| formula | functional | remark | CBO (second layer − the first layer) [eV] |
|---|---|---|---|
| In₀.₅Al₀.₁₈₇₅Ga₀.₃₁₂₅Sb–InSb heterointerface (substrate: InSb(110)) | ML-HSE06 + spin-orbit coupling | this method failed a lab check | 0.04 |
| Au–GaAs₁₋ₓPₓ (x = 0.125) heterointerface (substrate: ZnSe(001)) | ML-HSE06 + spin-orbit coupling | this method failed a lab check | 0.23 |
| In₀.₀₆₂₅Al₀.₄₃₇₅Ga₀.₅N–In₀.₂₅Al₀.₁₂₅Ga₀.₆₂₅N heterointerface (substrate: GaN(0001)) | ML-HSE06 + spin-orbit coupling | this method failed a lab check | -0.82 |
| Al0.0625Ga0.9375As0.75P0.25/Zn0.125Mg0.875S0.875Se0.125 on AlSb(001) | ML-HSE06 + spin-orbit coupling | this method failed a lab check | 0.84 |
| In₀.₉₃₇₅Al₀.₀₆₂₅As₀.₆₈₇₅Sb₀.₃₁₂₅–InAs₁₋ₓSbₓ (x = 0.125) heterointerface (substrate: Al₀.₀₆₂₅Ga₀.₉₃₇₅Sb(001)) | ML-HSE06 + spin-orbit coupling | this method failed a lab check | -0.18 |
| In0.75Ga0.25P/Al0.6875Ga0.3125Sb on GaSb(001) | ML-HSE06 + spin-orbit coupling | this method failed a lab check | 0.99 |
| HgₓCd₁₋ₓS (x = 0.6875)–In₀.₅Ga₀.₅As₀.₈₁₂₅P₀.₀₆₂₅Sb₀.₁₂₅ heterointerface (substrate: InP(110)) | ML-HSE06 + spin-orbit coupling | this method failed a lab check | 0.55 |
| In₀.₀₆₂₅Al₀.₁₈₇₅Ga₀.₇₅Sb–MgSe₁₋ₓTeₓ (x = 0.375) heterointerface (substrate: InP(001)) | ML-HSE06 + spin-orbit coupling | this method failed a lab check | 0.12 |
| Zn₀.₈₁₂₅Mg₀.₁₈₇₅S₀.₁₂₅Se₀.₈₇₅–Al₀.₈₇₅Ga₀.₁₂₅As₀.₃₁₂₅P₀.₆₈₇₅ heterointerface (substrate: GaP(001)) | ML-HSE06 + spin-orbit coupling | this method failed a lab check | -0.25 |
| Al0.1875Ga0.8125P0.5625Sb0.4375/InAs on In0.25Al0.75Sb(001) | ML-HSE06 + spin-orbit coupling | this method failed a lab check | -0.56 |
| GaAs₁₋ₓSbₓ (x = 0.9375)–In₀.₁₂₅Al₀.₈₁₂₅Ga₀.₀₆₂₅As₀.₅₆₂₅Sb₀.₄₃₇₅ heterointerface (substrate: InP(001)) | ML-HSE06 + spin-orbit coupling | this method failed a lab check | 0.08 |
| In0.75Ga0.25As/Al0.25Ga0.75As0.75Sb0.25 on In0.8125Ga0.1875As0.3125P0.6875(110) | ML-HSE06 + spin-orbit coupling | this method failed a lab check | 0.49 |
| GaAs–GaAs₁₋ₓSbₓ (x = 0.25) heterointerface (substrate: InP(001)) | ML-HSE06 + spin-orbit coupling | this method failed a lab check | 0.04 |
| AlAs₁₋ₓSbₓ (x = 0.625)–GaSb heterointerface (substrate: InP₀.₈₇₅Sb₀.₁₂₅(001)) | ML-HSE06 + spin-orbit coupling | this method failed a lab check | -0.05 |
| In₀.₂₅Al₀.₇₅As₀.₃₁₂₅Sb₀.₆₈₇₅–In₀.₂₅Al₀.₇₅As₀.₂₅Sb₀.₇₅ heterointerface (substrate: In₀.₃₇₅Al₀.₆₂₅As(110)) | ML-HSE06 + spin-orbit coupling | this method failed a lab check | -0.01 |
| AlAs₁₋ₓPₓ (x = 0.3125)–In₀.₀₆₂₅Al₀.₉₃₇₅As₀.₄₃₇₅P₀.₅₆₂₅ heterointerface (substrate: In₀.₂₅Ga₀.₇₅As(001)) | ML-HSE06 + spin-orbit coupling | this method failed a lab check | -0.05 |